# Estimates from a network trained on simulations for known or invented materials (not first-principles results)

Compound & Symmetry & Case & Method & Remark & Result \\
\hline
monoclinic Fe₄LuBaO₇ & P2₁, #4 & (001) slab & ML-r²SCAN+U & - & E_vac − E_VBM 3.94 eV \\
monoclinic Ir₁₂Co₃Zn₄Ac₂ & P2/m, #10 & - & ML-r2SCAN & - & shear modulus μ 86 GPa \\
Rh₃Se₈ in contact with 6H-SiC(0001) & - & - & ML-r2SCAN & - & interfacial energy γ 1.48 J/m² \\
orthorhombic Sn₇Ti₃O₂₀ & Cmmm, #65 & Cr incorporated on the Sn sublattice (CrSn) & ML-r²SCAN with HSE06 band edges & further charges may be stable & charge-state transition level (+1/0) referenced to the VBM 1.16 eV \\